Learned estimates of DFT results for possibly hypothetical materials (not simulated directly).

La6YSb [P4/mmm, #123] by ML-DFT-r2SCAN -> C44 28.6 GPa
MoMnCo [Imma, #74] by ML-DFT-r2SCAN -> C44 142.0 GPa
MgGa8Al2 [P-1] by ML-DFT-r2SCAN -> C44 11.6 GPa
PdPt3Zn2 [P4/mmm, #123] by ML-DFT-r2SCAN -> C44 86.3 GPa
NdSi3(PO4)6 [R3, #146] by ML-DFT-r2SCAN -> C44 46.4 GPa
SbPtIr4 [Cmmm, #65] by ML-DFT-r2SCAN -> C44 117.8 GPa
Hf3B7O13Cl [F-43c, #219] by ML-r2SCAN+U -> C44 96.6 GPa
DyZrCu6 [P4/mmm] by ML-DFT-r2SCAN -> C44 37.9 GPa
Y8Sn3As12Au [P-4m2, #115] by ML-DFT-r2SCAN -> C44 32.0 GPa
Cd3IrPd2 [Pmma] by ML-DFT-r2SCAN -> C44 59.2 GPa
LaIrSn [Pnma] by ML-DFT-r2SCAN -> C44 43.9 GPa
Al2CuRh4Au [R3, #146] by ML-DFT-r2SCAN -> C44 83.7 GPa
Mg6InGa3Bi4 [C2, #5] by ML-DFT-r2SCAN -> C44 16.7 GPa
CsBe2P3O10 [C2/c, #15] by ML-DFT-r2SCAN -> C44 25.7 GPa
FeGa2F9 [P-3m1] by ML-r2SCAN+U -> C44 65.2 GPa
Sc3TaCoRh6O22 [P21, #4] by ML-r2SCAN+U -> C44 85.7 GPa
Al3NbRh4 [P6/mmm, #191] by ML-DFT-r2SCAN -> C44 85.3 GPa
Sc2Pd2Ga3Al [Cm, #8] by ML-DFT-r2SCAN -> C44 70.5 GPa
C10H14N2S8As2Cu2 [P21/c, #14] by ML-r2SCAN+rVV10 -> C44 8.3 GPa
NiVAsO6 [C2/m, #12] by ML-r2SCAN+U -> C44 70.9 GPa
SrIr2Si9 [C2/c, #15] by ML-DFT-r2SCAN -> C44 86.4 GPa
BaSnGe [P4/nmm, #129] by ML-DFT-r2SCAN -> C44 16.2 GPa
TiPdPtZn [I-4m2, #119] by ML-DFT-r2SCAN -> C44 87.4 GPa
TiFePdPt [F-43m, #216] by ML-DFT-r2SCAN -> C44 102.0 GPa